* Y6Au5 (Immm), neutral yttrium vacancy, under yttrium-rich conditions: ML-DFT (r2SCAN) defect formation enthalpy ΔH_f 1.7 eV
* Tl3GaO6 (R-3), native oxygen interstitial, in the growth environment that most promotes this defect: ML-r2SCAN with HSE06 band edges (remark: further charges may be stable) formation energy for E_F in the middle of the band gap 2.0 eV
* a-As0.38Sb0.24Te0.38: ML-r2SCAN+rVV10 (remark: a learned potential made the glass) mass density 5.6 g/cm³
* NiAl10O16 (R3m): ML-DFT (r2SCAN) lattice contribution to the thermal conductivity at 300 K (directional average, single isotope per element, r2SCAN + BTE) 16 W/m·K
* CuPd(110)/tungsten monoboride (112): ML-r2SCAN+rVV10 (remark: this method failed a lab check) work of separation 3.8 J m⁻²
* 1L-GaSe supported on titanium nitride (110): ML-r2SCAN+rVV10 rigid work of separation 1.6 J m⁻²
* 1L-MoSi2N4 supported on molybdenum(110): ML-r2SCAN+rVV10 with HSE06 band edges (remark: this method failed a lab check) n-type Schottky barrier height 0.0 eV
* Ta0.62Ga0.23Sn0.15 metallic glass: ML-r2SCAN+rVV10 (remark: a learned potential made the glass) formation energy per atom (E_form) 0.1 eV atom⁻¹
* Rb2(OH)I (P4mm): ML-hybrid DFT (HSE06) estimated band gap E_g 4.6 eV
* Ag23Hg(IO4)7(MnO4) (P1): ML-hybrid DFT (HSE06) estimated band gap E_g 1.1 eV
* β-Al1.25In0.5Ga0.25O3/β-In0.5Al1.5O3 heterojunction (substrate: β-Ga2O3(001)): an ML model of a dielectric-dependent hybrid with spin–orbit coupling (remark: this method failed a lab check) conduction band discontinuity ΔE_c (positive if higher in β-Al1.5In0.5O3) 0.4 eV
* crystalline HfNb/a-HfSiO4: ML-DFT (r2SCAN) (remark: a learned potential made the glass) unrelaxed work of adhesion 2.8 J m⁻²
* CsRbCa2HfNb2O10 (Pmc2_1): ML-DFT (r2SCAN) ΔE_f -3.1 eV atom⁻¹
* a-TbYO3 on top of gallium nitride: ML-r2SCAN with hybrid band edges (remark: a learned potential made the glass; this method failed a lab check; 4f levels left out) conduction band discontinuity ΔE_c (positive if higher in TbYO3) 1.3 eV
* a-As0.38Sb0.05Se0.57: ML-r2SCAN+D3 (remark: a learned potential made the glass) formation energy per atom (ΔE_f) 0.0 eV atom⁻¹
* Sr0.5Ba0.5ZrO3/lanthanum lutetium oxide heterojunction (substrate: SrHfO3(001)): an ML model of a dielectric-dependent hybrid with spin–orbit coupling (remark: this method failed a lab check) valence band discontinuity ΔE_v (positive if higher in Ba0.5Sr0.5ZrO3) -0.9 eV
* 1L-InSe supported on bismuth(0001): ML-r2SCAN+rVV10 rigid work of separation 0.3 J m⁻²
* (02-21)-oriented MoTeS surface (R3m): ML-r2SCAN+rVV10 γ_surf 0.9 J m⁻²
* MgCdSeS (Pca2_1): ML-r2SCAN+rVV10 lattice contribution to the thermal conductivity at 300 K (directional average, single isotope per element, r2SCAN + BTE) 5 W/m·K
* K6Sb3Nb3O12(BO3)4 (Pmc2_1): ML-DFT (r2SCAN) rigidity modulus 55 GPa
* perovskite CaHfS3, bromine replacing sulfur: ML-r2SCAN with HSE06 band edges (remark: further charges may be stable) transition level ε(+/0) measured from the VBM 2.3 eV
* Re3Mo/a-HfO2, with 4.5 O/nm² at the interface: ML-DFT (r2SCAN) (remark: a learned potential made the glass) unrelaxed work of adhesion 2.9 J m⁻²
* amorphous SiO2/HfO2 with an oxide layer of 75% Ra and 25% Po: ML-DFT (r2SCAN) (remark: a learned potential made the glass; this method failed a lab check; the HfO2 is largely crystalline) threshold voltage shift -1.39 V
* Ca2Mg3Si2H2O8 (P2_1/c): ML-DFT (r2SCAN) bulk modulus K 99 GPa